Surrogate-model predictions

* diamond-cubic Ge (Fd-3m), Zn on Ge's site next to interstitial O: ML-hybrid DFT (HSE06) pair binding energy (neutral pair from neutral constituents, > 0 is attractive) 0.21 eV
* GaAs (F-43m), Fe migration by the interstitial mechanism, zinc-blende, charge +2: ML-predicted hybrid DFT (HSE06) migration barrier 0.63 eV
* cubic scandium(III) oxide (Ia-3, cubic), Hf–Hf complex (Hf_Sc–Hf_Sc): ML-predicted hybrid DFT (HSE06) (remark: shallow levels aren't counted) (+2/0) level relative to the valence band maximum 4.87 eV
* gallium monophosphide (GaP), O–Ti complex (O_P–Ti_Ga): estimated hybrid DFT (HSE06) pair binding energy (Fermi energy at mid-gap, > 0 is attractive) 0.7 eV